Estimates for ideal, clean interfaces

Crystal, Theory, Remark, Work of interfacial separation [J/m^2]
MoP(0001)/YScO3(001), ML-predicted r2SCAN+rVV10, this method failed a lab check: work of separation, 2.2
cubic La(100)/β-W(110), ML-predicted r2SCAN+rVV10, -, 3.3
TiSe(10-10)/Ag2F(01-11), ML-predicted r2SCAN+rVV10, -, 1.5
P63/mcm Zr5Al3C(10-10) on Pnma SrRuO3(010), ML-predicted r2SCAN+rVV10, -, 4.3
RuO2(110)/Ba2HfS4(001), ML-predicted r2SCAN+rVV10, this method failed a lab check: work of separation, 1
hexagonal CdSe(11-20)/NaHoS2(0001), ML-predicted r2SCAN+rVV10, -, 0.4
Sb(0001)/NbTe2(20-1), ML-predicted r2SCAN+rVV10, -, 0.3
ScB2(10-11)/cubic CdSe(100), ML-predicted r2SCAN+rVV10, this method failed a lab check: work of separation, 1.3
Pm-3m Ti3InN(111) on Fm-3m Al(111), ML-predicted r2SCAN+rVV10, -, 2.9
Ba2CaWO6(110)/Sr2Nb2O7(010), ML-predicted r2SCAN+rVV10, -, 0.9
SmRh(111)/RbNdSe2(0001), ML-predicted r2SCAN+rVV10, this method failed a lab check: work of separation, 0.6
Fm-3m YB12(100) on Fd-3m MgIn2S4(100), ML-predicted r2SCAN+rVV10, this method failed a lab check: work of separation, 1.3
V3B4(001)/Ti3InN(100), ML-predicted r2SCAN+rVV10, -, 6.6
HfTe5(010)/SmRh(100), ML-predicted r2SCAN+rVV10, -, 2.1
Re(0001)/DyH2(111), ML-predicted r2SCAN+rVV10, -, 2.9
BaAgP(11-20)/RbLaS2(0001), ML-predicted r2SCAN+rVV10, -, 0.5
VNi3(112)/TiO2(100) [P42/mnm], ML-predicted r2SCAN+rVV10, this method failed a lab check: work of separation, 1.7
monoclinic MoO2(10-1)/NbIr(101), ML-predicted r2SCAN+rVV10, -, 3.3
Fm-3m VN(100) on P4/mmm SrNb4O6(001), ML-predicted r2SCAN+rVV10, -, 2
Nb5Si3(110)/VH2(111), ML-predicted r2SCAN+rVV10, -, 3.3
Pnma IrGe(001) on P6/mmm LaCu2(0001), ML-predicted r2SCAN+rVV10, -, 2.8
HfRu(100)/CoSn2(101), ML-predicted r2SCAN+rVV10, -, 3.5
Ba3V2O8(0001)/Na2Se(111), ML-predicted r2SCAN+rVV10, -, 0.6
fcc Co(111)/CoSi2(111), ML-predicted r2SCAN+rVV10, -, 4.1
bcc W(100)/CuInO2(01-12), ML-predicted r2SCAN+rVV10, this method failed a lab check: work of separation, 2.9
Ag(110)/Li(111), ML-predicted r2SCAN+rVV10, -, 2
Cmcm ScGe(111) on P4/nbm BaAl2Te4(100), ML-predicted r2SCAN+rVV10, this method failed a lab check: work of separation, 0.5
NiS(11-20)/Y2Si2O7(110), ML-predicted r2SCAN+rVV10, this method failed a lab check: work of separation, 0.7
P-6m2 MoP(0001) on Pm-3m LaSn3(111), ML-predicted r2SCAN+rVV10, -, 3.3
P-4m2 AlInAs2(112) [zincblende (110)] on Fm-3m CeO2(111), ML-predicted r2SCAN+rVV10, -, 1
ScRh3(111)/TiB2(0001), ML-predicted r2SCAN+rVV10, -, 5.6
Pm-3m TmAu(111) on P42/mnm SnO2(101), ML-predicted r2SCAN+rVV10, this method failed a lab check: work of separation, 3.7